Q: What does ML-HSE06 give for AlInPbS4 in I-4, tetragonal?
A: The ε∞ is 6.1.

Task: estimate the ML model of a learned potential result for amorphous La-Si-O-N (cation ratio La:Si = 63:37, N/(N+O) = 0.36).
Answer: mass density 5.3 g/cm³

Task: estimate the ML-r2SCAN result for O6Sr2TeZn in P21/c, monoclinic.
Answer: εs 16

Q: What does ML-r2SCAN, without spin-orbit coupling, over all directions give for CdMgSrTe4Zn in Pnma, orthorhombic?
A: The me* is 0.3 m₀.

Q: What does ML-r2SCAN+rVV10 give for two-layer TiAgP2Se6 (remark: this method failed a lab check)?
A: The interfacial work of separation is 0.27 J m-2.

Task: estimate the ML-HSE06 result for Hf5Ti6Sb14Pd13Ru in R3.
Answer: estimated band gap Eg 0.8 eV

Task: estimate the ML-r2SCAN result for amorphous Si57Al38Ca5 oxide (remark: a learned potential made the glass).
Answer: DC dielectric constant 5.5

Q: What does ML-HSE06 give for Cl4FGaNa2 in P4/mmm, tetragonal?
A: The estimated band gap Eg is 4.7 eV.